Surrogate-model predictions

According to ML-estimated HSE06, a zinc–tungsten defect pair (Zn_{Zr}–W_{Zr}) in baddeleyite (zirconium(IV) oxide) has a binding energy (positive if they attract) (W_Zr(-1) + Zn_Zr(-2) → W_Zr–Zn_Zr(-3)) of -0.18 eV.

According to ML-predicted HSE06, Zr on Hf's site next to interstitial H in HfO2 (space group Pca21) has a binding energy (positive if they attract) (Fermi level at mid-gap) of -0.02 eV.

According to ML-HSE06, an yttrium–yttrium defect pair (Y_{Ga}–Y_{Ga}) in gallium mononitride has a binding energy (positive if they attract) (between neutral defects) of -0.11 eV.

At the estimated r2SCAN level, Nb migration by the vacancy mechanism in C (space group Fd-3m) (diamond-cubic, on C's site, paired with a vacancy of C, charge 0) shows a migration barrier of 8.99 eV.